Estimates, from a fitted model

For each compound: ML-estimated formation enthalpy [eV/atom]; ML-estimated Hill shear modulus [GPa]; ML-estimated thermal conductivity [W/mK]
Hf2Pt, -0.89 58 12.5
Ce2Al, -0.31 20 5.2
P2_1/c Cr2S3O9, -1.64 25 4.12
Cu3O2, -0.65 21 4.36
W3Se7Cl4, -0.57 11 1.77
Hf5Ga0.53Si0.3Sn2.7, -0.59 69 8.9
Eu2Zn2Sn3O11, -2.39 66 4.27
Fm-3m Au0.43Fe0.57, 0.06 46 26.9
Zn(NH3)2I2, -0.50 7.5 1.41
CeMg2, -0.12 19 12.1
TiI3.9Cl0.1O12, -0.76 24 1.27
Dy2Ho2Ga, -0.36 27 4.50
Ca5Ge4, -0.66 31 1.52
Ag0.928K0.3105Na1.7595YCl6, -2.05 9 0.55
TiGe, -0.68 77 7.8
Dy2Se3, -2.10 33 1.48